Neural-network predictions for materials that may not exist (not calculations).

| Formula | Theory | Remark | Electron barrier [eV] |
|---|---|---|---|
| monolayer SnSe on a Cu(110) electrode | ML-r2SCAN+rVV10 with HSE06 band edges | this method failed a lab check | 0.56 |
| monolayer SnSe2 on a Cu(110) electrode | ML-r2SCAN+rVV10 with HSE06 band edges | this method failed a lab check | 0.22 |
| monolayer WSe2 on a Zn(0001) electrode | ML-r2SCAN+rVV10 with HSE06 band edges | this method failed a lab check | 0.72 |
| monolayer MoS2 on an AuAl2(111) electrode | ML-r2SCAN+rVV10 with HSE06 band edges | this method failed a lab check | 0.49 |